Surrogate-model predictions

surrogate HSE predicts that a Ge_Si-Be_i pair in low quartz (SiO2) (remark: shallow levels aren't counted) has a (2+/+) CTL above the VBM of 3.9 eV.

ML-predicted HSE gives interstitial Co next to interstitial Co in diamond cubic Si (Fd-3m) (remark: shallow levels aren't counted) a (2+/+) CTL above the VBM of 0.64 eV.

surrogate HSE gives a La_W-O_i pair in 2H-WS2 (No. 194) (remark: shallow levels aren't counted) a (-/2-) CTL above the VBM of 1.1 eV.

ML-HSE gives Ba on Hf's site next to Re on Hf's site in HfO2 (Pca21) (remark: shallow levels aren't counted) a (+/0) CTL above the VBM of 2.66 eV.

ML-estimated HSE predicts that Li on Si's site next to Ti on Si's site in beta-Si3N4 (P63/m) (remark: shallow levels aren't counted) has a (-/2-) CTL above the VBM of 2.05 eV.

estimated HSE predicts that the complex formed by a substitutional vanadium atom and a C self-interstitial in C (No. 227) (remark: shallow levels aren't counted) has a (2+/+) CTL above the VBM of 0.56 eV.

estimated HSE predicts that a Hf_Cd-H_i pair in CdTe (remark: shallow levels aren't counted) has a (3+/+) CTL above the VBM of 0.54 eV.

estimated HSE predicts that Ge on Ti's site next to S on O's site in rutile TiO2 (P42/mnm) (remark: shallow levels aren't counted) has a (4+/2+) CTL above the VBM of 1.34 eV.

ML-HSE predicts that a Ga_O-F_i pair in cubic In2O3 (remark: shallow levels aren't counted) has an acceptor ionization energy (0/-) of 2.58 eV.

ML-estimated HSE gives a Hf_La-Sn_La pair in hexagonal La2O3 (No. 164) (remark: shallow levels aren't counted) a (2+/0) CTL above the VBM of 3.57 eV.

estimated HSE gives a Sc_Hf-N_i pair in HfZrO4 (No. 7) (ordered alloy structure) (remark: shallow levels aren't counted) a (0/2-) CTL above the VBM of 2.81 eV.

ML-HSE gives a Ba_In-Ta_In pair in InP (remark: shallow levels aren't counted) a (+/0) CTL above the VBM of 1.28 eV.

ML-HSE predicts that C on O's site next to interstitial Fe in rhombohedral LaAlO3 (R-3c) (remark: shallow levels aren't counted) has a (2+/+) CTL above the VBM of 2.6 eV.

estimated HSE predicts that an Ag_Si-As_Si pair in 4H-SiC (remark: shallow levels aren't counted) has an acceptor ionization energy (0/-) of 1.29 eV.

surrogate HSE gives a C_Al-C_Al pair in AlN (remark: shallow levels aren't counted) a (2+/0) CTL above the VBM of 2.82 eV.

ML-predicted HSE predicts that La on W's site next to Mg on W's site in 2H-WSe2 (P63/mmc) (remark: shallow levels aren't counted) has a (+/0) CTL above the VBM of 0.24 eV.

ML-estimated HSE predicts that a Lu_Ga-N_O pair in β-Ga2O3 (remark: shallow levels aren't counted) has a (+/0) CTL above the VBM of 1.74 eV.

surrogate HSE gives a Ta_Si-W_Si pair in hafnon (HfSiO4) (remark: shallow levels aren't counted) a (-/2-) CTL above the VBM of 6.23 eV.

ML-HSE predicts that the complex formed by a Mg-on-Al substitution and interstitial vanadium in alpha-Al2O3 (No. 167) (remark: shallow levels aren't counted) has a (+/0) CTL above the VBM of 4.67 eV.

ML-predicted HSE gives a C_O-Co_i pair in MgO (remark: shallow levels aren't counted) a (3+/2+) CTL above the VBM of 1.46 eV.

ML-HSE predicts that a Mg_Sn-Zn_Sn pair in α-SnO (No. 129) (remark: shallow levels aren't counted) has an acceptor ionization energy (0/-) of 0.39 eV.

surrogate HSE gives a C_B-La_B pair in h-BN (No. 194) (remark: shallow levels aren't counted) a (2+/+) CTL above the VBM of 0.41 eV.

estimated HSE gives a Zn_Mo-Fe_i pair in molybdenite (MoS2) (No. 194) (remark: shallow levels aren't counted) a (-/2-) CTL above the VBM of 1.36 eV.

ML-predicted HSE gives Si on Ga's site next to interstitial Be in wurtzite GaN (P63mc) (remark: shallow levels aren't counted) a (3+/+) CTL above the VBM of 2.81 eV.